Machine-learning estimates, not calculations

[ML-estimated HSE06] zinc-blende ZnS, first-neighbour pair formed by the Ta-on-Zn substitution and Al occupying one Zn site (remark: shallow levels aren't counted): energy of the +2/+1 transition above the valence band top = 2.46 eV
[ML-predicted HSE06] monoclinic HfO2 [P21/c], P_Hf substitution next to titanium in place of one hafnium atom: binding energy associated with P_Hf(+1) + Ti_Hf(-1) → P_Hf–Ti_Hf(0) = 0.52 eV
[ML-estimated HSE06] HfZrO4 [Pc], nearest-neighbour configuration of a vacancy on the Zr sublattice and In on the Hf sublattice, an ordered alloy: fixed-charge binding energy (q = -3) = 0.08 eV
[ML-HSE06] wurtzite GaN, Br on N's site next to Se on N's site: binding energy (positive if they attract) (Br_N(0) + Se_N(+1) → Br_N–Se_N(+1)) = 0.03 eV
[surrogate HSE06] β-Si3N4, nearest-neighbor pair of O on the N site and Al replacing a Si atom (remark: shallow levels aren't counted): 0/-2 transition level relative to the CBM (downward) = 0.99 eV
[ML-estimated HSE06] rutile GeO2, Ga occupying one Ge site directly beside C at a site normally held by Ge: complex binding energy for total charge +1 = 0.69 eV
[estimated HSE06] zinc-blende GaAs [F-43m], first-neighbour pair formed by Ni at a site normally held by Ga and In occupying one Ga site (remark: shallow levels aren't counted): ε(0/-1) − E_V = 0.19 eV
[ML-predicted r2SCAN] fcc Pt, vacancy-assisted I on Pt sites (with V_Pt): hopping barrier for long-range diffusion = 1.27 eV